Surrogate-model predictions

Compound; Symmetry; System; Theory; Result
hexagonal BN; -; Ga-vacancy pair (GaB–VN); estimated HSE06 hybrid DFT; pairing energy (neutral defects, positive if bound) 3.39 eV
beta-Ga2O3; C2/m; Mg on Ga's site next to interstitial Fe; ML-predicted HSE06 hybrid DFT; pairing energy (neutral defects, positive if bound) 3.61 eV
C; Fd-3m; vacancy of C next to interstitial Cu; ML-estimated HSE06 hybrid DFT; pairing energy (neutral defects, positive if bound) 7.04 eV
wurtzite AlN; P63mc; Mn-N pair (MnAl–NAl); ML-HSE06 hybrid DFT; pairing energy (Fermi energy at the conduction band edge, positive if bound) -0.65 eV
4H-SiC; -; P-S pair (PC–SSi); ML-predicted HSE06 hybrid DFT; pairing energy (P_C⁺ + S_Si²⁺ -> (P_C–S_Si)³⁺, positive if bound) -1 eV
low quartz (SiO2); -; C-N pair (C_O–N_i); ML-HSE06 hybrid DFT; pairing energy (C_O⁰ + N_i⁻ -> (C_O–N_i)⁻, positive if bound) 1.98 eV
bixbyite In2O3; Ia-3; Mg-Y pair (MgIn–YIn); surrogate HSE06 hybrid DFT; pairing energy (Mg_In⁻ + Y_In⁰ -> (Mg_In–Y_In)⁻, positive if bound) 0.03 eV
monoclinic InGaZnO4; P2/m; Y-N pair (Y_Ga–N_i), ordered alloy phase; estimated HSE06 hybrid DFT; pairing energy (Y_Ga⁰ + N_i²⁺ -> (Y_Ga–N_i)²⁺, positive if bound) 0.05 eV
c-Si; -; Sc-Be pair (Sc_Si–Be_i); ML-HSE06 hybrid DFT; pairing energy (Sc_Si⁻ + Be_i⁰ -> (Sc_Si–Be_i)⁻, positive if bound) 0.52 eV
monoclinic HfZrO4; Pc; As-F pair (AsZr–FO), ordered alloy phase; estimated HSE06 hybrid DFT; pairing energy (As_Zr⁺ + F_O⁺ -> (As_Zr–F_O)²⁺, positive if bound) 0.12 eV
diamond-cubic Ge; Fd-3m; N-F pair (N_Ge–F_i); ML-HSE06 hybrid DFT; pairing energy (N_Ge⁺ + F_i⁻ -> (N_Ge–F_i)⁰, positive if bound) 1.13 eV
CuAu-I ordered InGaAs2; -; Cd-H pair (Cd_Ga–H_i), ordered alloy phase; ML-predicted HSE06 hybrid DFT; pairing energy (neutral defects, positive if bound) 1.23 eV
wurtzite GaN; P63mc; vacancy of N next to interstitial C; ML-estimated HSE06 hybrid DFT; pairing energy (V_N⁺ + C_i⁺ -> (V_N–C_i)²⁺, positive if bound) 1.23 eV
HfSiO4; I41/amd; Y on Hf's site next to Zr on Hf's site; ML-predicted HSE06 hybrid DFT; pairing energy (Fermi energy at mid-gap, positive if bound) -0.01 eV
cubic Y2O3; Ia-3; As on O's site next to a vacancy of O; surrogate HSE06 hybrid DFT; pairing energy (neutral defects, positive if bound) 2.39 eV
rhombohedral LaAlO3; R-3c; Nb on La's site next to interstitial Na; ML-HSE06 hybrid DFT; pairing energy (Nb_La⁻ + Na_i⁺ + e⁻ -> (Nb_La–Na_i)⁻, positive if bound) 0.7 eV
monoclinic ZrO2; -; Ga-Fe pair (Ga_Zr–Fe_i); ML-predicted HSE06 hybrid DFT; pairing energy (Fermi energy at mid-gap, positive if bound) 0.84 eV
antiferrodistortive SrTiO3; -; Ge-Sc pair (GeTi–ScTi); ML-estimated HSE06 hybrid DFT; pairing energy (Fermi energy at the conduction band edge, positive if bound) -0.14 eV
rutile GeO2; -; As-Be pair (AsGe–BeGe); estimated HSE06 hybrid DFT; pairing energy (Fermi energy at mid-gap, positive if bound) 1.02 eV
α-Al2O3; R-3c; Si on O's site next to interstitial Na; ML-HSE06 hybrid DFT; pairing energy (Si_O²⁻ + Na_i⁺ -> (Si_O–Na_i)⁻, positive if bound) 1.54 eV
rutile TiO2; -; Ti-Cr pair (Ti_O–Cr_i); ML-predicted HSE06 hybrid DFT; pairing energy (Ti_O⁰ + Cr_i⁺ -> (Ti_O–Cr_i)⁺, positive if bound) 0.95 eV
m-HfO2; -; Li-Li pair (Li_i–Li_i); surrogate HSE06 hybrid DFT; pairing energy (neutral defects, positive if bound) 0.76 eV
wurtzite ZnO; P63mc; In on Zn's site next to Mg on Zn's site; ML-estimated HSE06 hybrid DFT; pairing energy (Fermi energy at mid-gap, positive if bound) -0.01 eV
hexagonal La2O3; P-3m1; C on La's site next to a vacancy of O; ML-predicted HSE06 hybrid DFT; pairing energy (neutral defects, positive if bound) 1.9 eV
zinc-blende InP; F-43m; Si on In's site next to interstitial Cl; estimated HSE06 hybrid DFT; pairing energy (Si_In⁺ + Cl_i⁻ -> (Si_In–Cl_i)⁰, positive if bound) 0.63 eV
zinc-blende GaP; -; Be-Cd pair (BeGa–CdGa); ML-predicted HSE06 hybrid DFT; pairing energy (neutral defects, positive if bound) -0.29 eV
rutile SnO2; -; B-N pair (BSn–NO); ML-HSE06 hybrid DFT; pairing energy (B_Sn⁰ + N_O²⁺ -> (B_Sn–N_O)²⁺, positive if bound) 3.43 eV
β-Si3N4; -; vacancy-Cr pair (V_N–Cr_i); surrogate HSE06 hybrid DFT; pairing energy (V_N⁻ + Cr_i⁰ -> (V_N–Cr_i)⁻, positive if bound) 3.47 eV
zinc-blende CdTe; F-43m; Nb on Cd's site next to interstitial K; ML-HSE06 hybrid DFT; pairing energy (Nb_Cd⁰ + K_i⁺ -> (Nb_Cd–K_i)⁺, positive if bound) 0.08 eV
zinc-blende GaAs; -; Te-Li pair (Te_As–Li_i); surrogate HSE06 hybrid DFT; pairing energy (neutral defects, positive if bound) -0.34 eV
B1 MgO; -; defect pair of an interstitial H atom and an interstitial vanadium atom; ML-estimated HSE06 hybrid DFT; pairing energy (Fermi energy at the valence band edge, positive if bound) -1 eV